{"compound": "junction between InP0.5625As0.4375 and AlP0.5As0.5 on a (001) InP substrate", "method": "ML-HSE06+SOC", "remark": "this method failed a lab check", "conduction-band edge of AlAs0.5P0.5 above that of InAs0.4375P0.5625 [eV]": 0.32}
{"compound": "junction between Hg0.5Zn0.5S0.0625Se0.9375 and In0.6875Al0.125Ga0.1875As0.3125P0.6875 on a (001) AlSb substrate", "method": "ML-HSE06+SOC", "remark": "this method failed a lab check", "conduction-band edge of In0.6875Al0.125Ga0.1875As0.3125P0.6875 above that of Hg0.5Zn0.5S0.0625Se0.9375 [eV]": 0.50}
{"compound": "junction between GaAs and ZnSe0.6875S0.3125 on a (001) InAs0.25P0.75 substrate", "method": "ML-HSE06+SOC", "remark": "this method failed a lab check", "conduction-band edge of ZnS0.3125Se0.6875 above that of GaAs [eV]": 0.37}
{"compound": "InAs0.25P0.75/Al0.5Ga0.5As0.375Sb0.625 on In0.0625Al0.9375Sb(001)", "method": "ML-HSE06+SOC", "remark": "this method failed a lab check", "conduction-band edge of Al0.5Ga0.5As0.375Sb0.625 above that of InAs0.25P0.75 [eV]": 0.64}
{"compound": "junction between Al0.0625In0.9375P and In0.25Al0.75As0.1875Sb0.8125 on a (110) InP substrate", "method": "ML-HSE06+SOC", "remark": "this method failed a lab check", "conduction-band edge of In0.25Al0.75As0.1875Sb0.8125 above that of In0.9375Al0.0625P [eV]": 0.43}
{"compound": "junction between GaSb0.1875P0.8125 and Sn0.125Ge0.875 on a (001) InP substrate", "method": "ML-HSE06+SOC", "remark": "this method failed a lab check", "conduction-band edge of Ge0.875Sn0.125 above that of GaP0.8125Sb0.1875 [eV]": -0.35}
{"compound": "junction between Ga0.125Al0.875P and GaAs on a (110) GaP substrate", "method": "ML-HSE06+SOC", "remark": "this method failed a lab check", "conduction-band edge of GaAs above that of Al0.875Ga0.125P [eV]": 0.30}
{"compound": "junction between In0.5Al0.125Ga0.375P and Ga0.0625Al0.9375As on a (110) Ge substrate", "method": "ML-HSE06+SOC", "remark": "this method failed a lab check", "conduction-band edge of Al0.9375Ga0.0625As above that of In0.5Al0.125Ga0.375P [eV]": -0.11}
{"compound": "junction between In0.625Al0.375As0.75P0.25 and Al0.5625In0.4375As on a (110) InAs substrate", "method": "ML-HSE06+SOC", "remark": "this method failed a lab check", "conduction-band edge of In0.4375Al0.5625As above that of In0.625Al0.375As0.75P0.25 [eV]": 0.12}
{"compound": "junction between Al0.4375In0.5625P and Cd0.5625Zn0.4375S on a (110) Ge substrate", "method": "ML-HSE06+SOC", "remark": "this method failed a lab check", "conduction-band edge of Zn0.4375Cd0.5625S above that of In0.5625Al0.4375P [eV]": -0.49}
{"compound": "junction between Zn0.5Hg0.5Se and Cd0.5625Zn0.4375Se on a (001) In0.375Al0.625As substrate", "method": "ML-HSE06+SOC", "remark": "this method failed a lab check", "conduction-band edge of Zn0.4375Cd0.5625Se above that of Hg0.5Zn0.5Se [eV]": 0.61}
{"compound": "junction between Si and In0.1875Ga0.8125As0.8125P0.1875 on a (110) GaAs substrate", "method": "ML-HSE06+SOC", "remark": "this method failed a lab check", "conduction-band edge of In0.1875Ga0.8125As0.8125P0.1875 above that of Si [eV]": 0.35}